Rough figures, taken from calculations and perturbed at random

Hf0.5Zr0.5O2 in hafnia's polar orthorhombic form, with Hf and Zr in alternate (001) planes, 1NN complex of La on the Hf sublattice with Y substituting for Zr; approximate HSE06 (remark: the host may rearrange around La_Hf–Y_Zr(+2); the host may rearrange around La_Hf–Y_Zr(+1)); transition level below conduction band (+2/+1): 5.29 eV
m-HfO2, Si on Hf's site next to Ti on Hf's site; approximate HSE06 (remark: the host may rearrange around Si_Hf–Ti_Hf(+2)); E_C − ε(+2/+1): 5.2 eV